Source of all values: a machine-learned model estimating the named method's output, not calculations or measurements. Some random noise has been added.

Within the ML-predicted r2SCAN approximation, the work of separation after relaxation for a film of Cu(111) on Hf-ended aluminium diboride-type HfB2(0001) with a sheet density of 1.2e15 P atoms per cm² at the interface (remark: not checked against measurements) takes the value 1.7 J/m².
The table lists the ML-predicted r2SCAN segregation energy (energy change on moving the dopant from inside the semiconductor to its most stable interface site) for substitutional N on the Si site at the boundary between Si(001) and a film of Ti2Cu3 (remark: an idealized interface) as -4.3 eV.
Next is Ca at a site normally held by In and H on the O sublattice side by side in bixbyite In2O3, where ML-predicted HSE06 puts the neutral complex binding energy at about 1.2 eV.
At the ML-predicted r2SCAN level, the interfacial work of separation for Cr(110) in contact with fluorite-type ThO2(110) across an interface containing C impurities at 3.0e14 cm⁻² (remark: not checked against measurements) is 0.7 J/m2.
Based on ML-predicted HSE06, the binding energy (separated minus paired, all defects neutral) for the As monovacancy in zinc-blende BAs after capturing the Au interstitial is estimated at about 6.17 eV.
At the ML-predicted HSE06 level, the binding energy (drop in energy from two distant neutral defects to one neutral pair) for substitutional Y on the La site with interstitial Pt as its nearest neighbour in La2O3 is 0.9 eV.
Entry for Pt at an interstitial site in the interfacial region of Gd3Si5/SiGe(110) (remark: an idealized interface): ML-predicted r2SCAN interfacial dopant segregation energy = about -3.12 eV.
Going by ML-predicted HSE06, the binding energy (neutral pair relative to its separate neutral parts, positive if bound) for the nearest-neighbour pair of a single O adatom and a single P atom replacing W in monolayer WSe2 should be about 1.2 eV.
In the case of Si containing Li on a host lattice site and interstitial Fe as nearest neighbours, the binding energy (cost of moving the two defects far apart, all species neutral) from ML-predicted HSE06 is about 2.6 eV.
What does ML-predicted HSE06 give for the total cluster binding energy of a vacancy decorated with three C and one Mg on adjacent substitutional sites in Si (remark: all defects neutral)? about 4.18 eV.
If ML-predicted HSE06 is used for a defect pair in zinc-blende ZnS with Be at a site normally held by Zn next to Ti on the Zn sublattice, the resulting pairing energy (isolated neutral defects minus neutral pair, positive if bound) is about 1.2 eV.
ML-predicted HSE06 pair stabilization energy (energy saved by combining two neutral defects into a neutral complex) for an interstitial Hf atom in the first coordination shell of the Hf interstitial in AlN: 0.3 eV.
Going by ML-predicted HSE06, the neutral-pair binding energy (positive when the pair is more stable than its separate neutral parts) for one As atom in place of a host F atom and an extra F atom between lattice sites on neighbouring sites in fluorite CaF2 should be 3.34 eV.
We report the ML-predicted HSE06 neutral-pair binding energy for the nearest-neighbour pair of a single Li atom replacing Ge and substitutional O on the Si site in SiGe, ordered as zinc blende (the real alloy is random) as 3.3 eV.
